# Learned estimates of DFT results (not simulated directly)

According to ML-r²SCAN+U, F7 Mg1 Ni1 Y1 (space group Pmn2$_1$, #31) has a predicted band gap of 5.31 eV.
At the ML-hybrid DFT (HSE06) level, Ir2 O6 Si1 (space group P2$_1$, #4) shows a predicted band gap of 0.50 eV.
At the ML-r²SCAN+rVV10 level, rhombohedral NaN$_3$(01$\bar{1}$2) on orthorhombic MgB$_7$(001) (remark: this method failed a lab check) shows a work of separation of 0.93 J/m².
At the ML-r²SCAN+U level, Ge2 Ni1 O6 Zn1 (space group C2/c, #15) shows a predicted band gap of 2.55 eV.
According to ML-DFT (r2SCAN), Mo and Mg on each other's sites in Sr3Mg21Mo7Rh (space group Cmmm) (charge: 0) has an energy to exchange two nearby atoms of 1.33 eV.
At the ML-r²SCAN+rVV10 level, Imma Zn2SnO4(001) [spinel (100)] on Fm-3m K2SiF6(111) (remark: this method failed a lab check) shows a work of separation of 0.45 J/m².
At the ML-hybrid DFT (HSE06) level, Cs1 P1 S4 Sr1 (space group Pnma, #62) shows an electronic permittivity of 3.73.
At the ML-DFT (r2SCAN) level, Fe1 Ga4 La1 (space group Pmma, #51) shows a mean linear thermal expansion at 300 K of 14.8 ppm/K.
According to ML-DFT (PBEsol), Fe4PtAl5 (space group P4/mmm) has a resistivity at 300 K of 24.8 μΩ cm.
According to ML-r²SCAN with hybrid band edges, amorphous Ca0.6Hf0.4O1.4 on GaAs (remark: a learned potential made the glass; this method failed a lab check) has an electron barrier of 1.94 eV.
According to ML-hybrid DFT (HSE06), Zr substituting for Y (Zr$_{Y}$) in F2 Hf2 O7 Sr1 Y2 (space group P$\bar{1}$, #2) (remark: further charges may be stable) has a transition level above valence band (+1/0) of 5.21 eV.
According to ML-r²SCAN with HSE06 band edges, the Hf$_2$Pd/AlN(000$\bar{1}$) contact (remark: this method failed a lab check) has an electron barrier of 1.57 eV.